Estimates from a network trained on simulations for materials that may not exist (not first-principles results):

1. Mg(0001)/Sn-terminated CaSnO3(010): ML-r2SCAN+rVV10 with HSE06 band edges Ec − EF at the interface 0.3 eV
2. P-4m2 InGaAs2(100) [zincblende (110)] deposited on I4/mmm Nd2O2Te(103): ML-r2SCAN+rVV10 (remark: this method failed a lab check) work of separation 0.7 J m-2
3. amorphous Hf0.8Al0.14Zr0.06O1.264N0.444: ML-DFT-r2SCAN (remark: a learned potential made the glass) static relative permittivity 21
4. HoCo2Ag3 (space group Cmcm), (010) surface: ML-RPBE H adsorption energy (RPBE) -0.1 eV